Estimates for ideal, clean interfaces

Q: What does ML-r²SCAN+rVV10 give for Ti(0001) bonded to α-cristobalite-type SiO2(101) (remark: this method failed a lab check: a work of adhesion's change between two substrates)?
A: The ideal work of separation is 1.77 J/m².

Task: estimate the ML-r²SCAN+rVV10 result for Pm-3m FeCo(110) on C2 BaTi2O5(10-1) (remark: this method failed a lab check: work of separation).
Answer: ideal work of separation 1.47 J/m²

Q: What does ML-r²SCAN+rVV10 give for the LaSe(100) (Fm-3m)/Ca4P2O(001) (I4/mmm) interface (remark: this method failed a lab check: work of separation)?
A: The ideal work of separation is 1.46 J/m².

Q: What does ML-r²SCAN+rVV10 give for F-43m InAs(110) on Fm-3m Rb2Te(110)?
A: The ideal work of separation is 0.43 J/m².

Task: estimate the ML-r²SCAN+rVV10 result for the Ba2In2O5(100) (Ima2)/Li3TaO4(001) (C2/c) interface.
Answer: ideal work of separation 1.77 J/m²

Q: What does ML-r²SCAN+rVV10 give for Au(111) bonded to ZnF2(110) (remark: this method failed a lab check: a work of adhesion's change between two substrates)?
A: The ideal work of separation is 0.47 J/m².

Task: estimate the ML-r²SCAN+rVV10 result for the Ni3Se2(01-12) (R32)/TmNiSb(100) (F-43m) interface (remark: this method failed a lab check: work of separation).
Answer: ideal work of separation 1.66 J/m²

Task: estimate the ML-r²SCAN+rVV10 result for the W(100) (Im-3m)/AuSn4(110) (Ccce) interface.
Answer: ideal work of separation 3.46 J/m²

Q: What does ML-r²SCAN+rVV10 give for the LiAlSi(110) (F-43m)/GaAs(100) (F-43m) interface?
A: The ideal work of separation is 1.16 J/m².

Task: estimate the ML-r²SCAN+rVV10 result for the Zr5Ge3(10-10) (P63/mcm)/Ag(100) (Fm-3m) interface.
Answer: ideal work of separation 2.6 J/m²

Q: What does ML-r²SCAN+rVV10 give for the Cu(100) (Fm-3m)/Nd2O3(0001) (P-3m1) interface (remark: this method failed a lab check: work of separation)?
A: The ideal work of separation is 0.97 J/m².

Task: estimate the ML-r²SCAN+rVV10 result for the MgB2(10-11) (P6/mmm)/AgLaOS(001) (P4/nmm) interface (remark: this method failed a lab check: work of separation).
Answer: ideal work of separation 1.54 J/m²